Surrogate-model predictions

Within ML-predicted HSE, the H_{i}–Cl_{Si} complex in 4H-SiC is found to have a binding energy (positive if they attract) (between neutral defects) of 2.78 eV. The Li_{i}–N_{O} complex in rutile SnO2 (P4_2/mnm, tetragonal) was studied in ML-estimated HSE (remark: shallow levels aren't counted), where its transition level above valence band (+5/+1) equals 0.5 eV. Within ML-predicted HSE, Ca on Zr's site next to O on Zr's site in monoclinic ZrO2 (P21/c) is found to have a binding energy (positive if they attract) (Ca_Zr(0) + O_Zr(+1) → Ca_Zr–O_Zr(+1)) of 1.3 eV. Within estimated HSE, the Y_{B}–N_{B} complex in h-BN is found to have a binding energy (positive if they attract) (N_B(+1) + Y_B(+1) → N_B–Y_B(+2)) of 1.26 eV. Within ML-HSE, the Ta_{W}–Mo_{W} complex in 2H-WS2 (P6_3/mmc, hexagonal) is found to have a binding energy (positive if they attract) (Fermi level at the conduction band's bottom) of -0.16 eV. Within estimated HSE, the Te_{N}–Fe_{Si} complex in β-Si3N4 (P6_3/m, hexagonal) is found to have a binding energy (positive if they attract) (Fe_Si(-2) + Te_N(0) → Fe_Si–Te_N(-2)) of 1.55 eV. Within estimated HSE, B on Zr's site next to La on Hf's site in HfZrO4 (Pc) (an ordered alloy) is found to have a binding energy (positive if they attract) (Fermi level at mid-gap) of 0.59 eV. The Cu_{i}–Vac_{O} complex in α-quartz SiO2 (P3_221, trigonal) was studied in ML-HSE (remark: shallow levels aren't counted), where its transition level above valence band (+1/0) equals 5.53 eV.